# A fitted model's guesses (not calculations)

When Ge₀.₄₇Si₀.₂₉Te₀.₂₄ glass is calculated with ML-r²SCAN+rVV10 (remark: a learned potential made the glass), the modulus of elasticity in tension is 59 GPa.
When amorphous Nb97Ta3 oxide is calculated with ML-r²SCAN+rVV10 (remark: a learned potential made the glass), the modulus of elasticity in tension is 64 GPa.
When amorphous Ta61Hf17Mg16Si6 oxynitride with 12% N is calculated with ML-r²SCAN+rVV10 (remark: a learned potential made the glass), the modulus of elasticity in tension is 116 GPa.
When Ba₀.₉₄Te₀.₀₆Ox glass is calculated with ML-r²SCAN+rVV10 (remark: a learned potential made the glass), the modulus of elasticity in tension is 37 GPa.
When glassy indium-magnesium (80 at.% In and 20 at.% Mg) is calculated with ML-r²SCAN+rVV10 (remark: a learned potential made the glass), the modulus of elasticity in tension is 39 GPa.
We ran ML-r²SCAN+rVV10 on Na₀.₈₃Ti₀.₁₇Ox glass (remark: a learned potential made the glass) and found that its modulus of elasticity in tension is 42 GPa.
When silicon-nitrogen glass (85 at.% Si and 15 at.% N, mass density 2.577 g cm⁻³) is calculated with ML-r²SCAN+rVV10 (remark: a learned potential made the glass), the modulus of elasticity in tension is 138 GPa.
When La₀.₅₆Si₀.₂₈Ti₀.₁₆Ox glass is calculated with ML-r²SCAN+rVV10 (remark: a learned potential made the glass), the modulus of elasticity in tension is 82 GPa.